Estimates from a network trained on simulations for materials that may not exist.

We ran ML-r²SCAN on dysprosium vanadate (Pnma) (remark: 4f levels left out) and found that its estimated band gap is 3.60 eV. When MgSc4Hf3N8 (R-3m) is calculated with ML-r²SCAN, the bulk modulus is 228 GPa. We ran ML-r²SCAN on Na5AgSb2 (P6_3/mmc) and found that its m_e* is 0.204 m_0. When an orthorhombic CsS(011)/cubic YN(100) stack is calculated with ML-r2SCAN+rVV10 (remark: this method failed a lab check), the interfacial work of separation is 0.29 J/m². We ran ML-r²SCAN on Ti2Ga3 on CdS(0001) and found that its interface energy per unit area is 0.06 J/m². When HgZn4Si5As10 (C2) is calculated with ML-GW (G₀W₀@r2SCAN), the estimated band gap is 1.81 eV. When CsKHgO2 (I4mm) is calculated with ML-HSE06, the estimated band gap is 3.54 eV. We ran ML-r²SCAN on LaScBe3O6 (I-42d) and found that its m_e* is 2.57 m_0. When a (1 2 0) slab of CoZnO2 (Pna2_1) is calculated with ML-r²SCAN, the IP is 4.79 eV. We ran ML-r2SCAN+rVV10 on a neutral vacant Te site in TaNb2In3Te3 (C2/m) (Te-rich limit) and found that its ΔE_f is 2.86 eV. We ran ML-r²SCAN on TlC4O2F2 (P-1) and found that its shear modulus μ is 6.1 GPa. We ran ML-r2SCAN with HSE06 band edges on V3Pt on Si(110) (remark: this method failed a lab check) and found that its n-type barrier height is 0.53 eV. We ran ML-HSE06 on a Ni dopant on a Ga site in Ca5Ga6O14 (Cmc2_1) (remark: further charges may be stable) and found that its acceptor ionization energy (0/1-) is 2.27 eV. When crystalline MoNi on amorphous ZrO2 with 7 O/nm² between them is calculated with ML-r²SCAN (remark: a learned potential made the glass; this method failed a lab check), the eWF is 4.78 eV. When non-crystalline HfO2-SiO2-Al2O3 (26.4 mol% SiO2 and 9.9 mol% Al2O3, balance HfO2) is calculated with ML-r²SCAN (remark: a learned potential made the glass), the static relative permittivity ε_r is 12.5. We ran ML-HSE06 on an As dopant on a S site in Pd3Te2S8 (P3_221) (remark: further charges may be stable) and found that its (1+/0) thermodynamic transition level above the valence band edge is 0.31 eV.